SnPt2Tl8 (C2/m)
functional: ML-DFT (r2SCAN)
ρλ figure of merit along the worst transport axis: 25 ×10⁻¹⁶ Ω m²

FeTaZr (I4mm)
functional: ML-DFT (r2SCAN)
ρλ figure of merit along the worst transport axis: 19 ×10⁻¹⁶ Ω m²

Au3AgFe12Zn11 (R-3m)
functional: ML-DFT (r2SCAN)
ρλ figure of merit along the worst transport axis: 17 ×10⁻¹⁶ Ω m²

Ru2CuCoGa5In5 (P4/mmm)
functional: ML-DFT (r2SCAN)
ρλ figure of merit along the worst transport axis: 30 ×10⁻¹⁶ Ω m²

Ga2ScRu (Pmc21)
functional: ML-DFT (r2SCAN)
ρλ figure of merit along the worst transport axis: 41 ×10⁻¹⁶ Ω m²

CuAg3Al2 (Cmcm)
functional: ML-DFT (r2SCAN)
ρλ figure of merit along the worst transport axis: 16 ×10⁻¹⁶ Ω m²

Zn8Ag3La3 (C2/m)
functional: ML-DFT (r2SCAN)
ρλ figure of merit along the worst transport axis: 29 ×10⁻¹⁶ Ω m²

Ir4SrSi6 (I-42m)
functional: ML-DFT (r2SCAN)
ρλ figure of merit along the worst transport axis: 140 ×10⁻¹⁶ Ω m²

Co16In8Y7EuBa16 (R-3m)
functional: ML-DFT (r2SCAN)
ρλ figure of merit along the worst transport axis: 94 ×10⁻¹⁶ Ω m²

Ag7SbSe6 (R3)
functional: ML-r2SCAN+rVV10
ρλ figure of merit along the worst transport axis: 349 ×10⁻¹⁶ Ω m²

Mo3Te3Br (R-3)
functional: ML-r2SCAN+rVV10
ρλ figure of merit along the worst transport axis: 100 ×10⁻¹⁶ Ω m²

Au4NiN (Immm)
functional: ML-DFT (r2SCAN)
ρλ figure of merit along the worst transport axis: 24 ×10⁻¹⁶ Ω m²

Zn2Ir2RhMgY3 (Amm2)
functional: ML-DFT (r2SCAN)
ρλ figure of merit along the worst transport axis: 24 ×10⁻¹⁶ Ω m²

PdGeP4 (P21/c)
functional: ML-DFT (r2SCAN)
ρλ figure of merit along the worst transport axis: 78 ×10⁻¹⁶ Ω m²

Ni3FeGe4 (Pm)
functional: ML-DFT (r2SCAN)
ρλ figure of merit along the worst transport axis: 44 ×10⁻¹⁶ Ω m²

Pt14Bi3CuYLa (P4/mmm)
functional: ML-DFT (r2SCAN)
ρλ figure of merit along the worst transport axis: 40 ×10⁻¹⁶ Ω m²